Calculated results with some random noise added

[approximate HSE06] zinc-blende AlAs, substitutional O on the As site with substitutional C on the As site as its nearest neighbour: binding energy (positive if they attract) (Fermi level at the conduction band's bottom) = -0.13 eV